Surrogate-model predictions for possibly hypothetical materials (not first-principles results)

Ga2AsP (P-4m2), O on P's site, in the growth that favours it most
functional: ML-r2SCAN with HSE06 band edges
remark: further charges may be stable
E_form (E_F at midgap): 2.36 eV

yttrium orthotantalate (C2/c), H interstitial
functional: an ML model of the study of a defect (r2SCAN, against HSE06's band edges, with one trapped carrier's self-interaction removed)
remark: further charges may be stable
defect formation energy E_f (E_F at midgap, most favorable chemical potentials): 0.97 eV

BeCd2Te2Se (Cmc21), Cd vacancy, in the growth that favours it most
functional: ML-r2SCAN+rVV10 with HSE06 band edges
remark: further charges may be stable
E_form (E_F at midgap): 0.72 eV

NbMg₂LaAs₄ (Pmn2₁), missing La atom, in the growth that favours it most
functional: ML-r2SCAN with HSE06 band edges
remark: further charges may be stable
E_form (E_F at midgap): 2.85 eV

In₂Cs₄S₅ (P1̄), Ba dopant on a Cs site, in the growth that favours it most
functional: ML-r2SCAN+rVV10 with HSE06 band edges
remark: further charges may be stable
E_form (E_F at midgap): 0.11 eV

indium monoantimonide (F4̄3m), Mg dopant on an In site, in the growth that favours it most
functional: ML-r2SCAN+rVV10 with HSE06 band edges
remark: further charges may be stable
E_form (E_F at midgap): 0.40 eV

gallium sesquioxide (C2/m), Pr dopant on a Ga site, in the growth that favours it most
functional: ML-r2SCAN with HSE06 band edges
remark: further charges may be stable
E_form (E_F at midgap): 2.17 eV

CdZnO2 (Pna21), interstitial Cd, in the growth that favours it most
functional: ML-r2SCAN with HSE06 band edges
remark: further charges may be stable
E_form (E_F at midgap): 0.32 eV

Lu2SiO5 (C2/c), As on Si's site, in the growth that favours it most
functional: ML-r2SCAN with HSE06 band edges
remark: further charges may be stable
E_form (E_F at midgap): 0.71 eV

vanadium(III) oxyfluoride (P2₁/m), Co interstitial, in the growth that favours it most
functional: ML-r2SCAN with HSE06 band edges
remark: further charges may be stable
E_form (E_F at midgap): 2.54 eV

AlInO₃ (R3c), Na interstitial
functional: an ML model of the study of a defect (r2SCAN, against HSE06's band edges)
remark: further charges may be stable
defect formation energy E_f (E_F at midgap, most favorable chemical potentials): 2.83 eV

indium monophosphide (F4̄3m), missing In atom, in the growth that favours it most
functional: ML-r2SCAN with HSE06 band edges
remark: further charges may be stable
E_form (E_F at midgap): 2.72 eV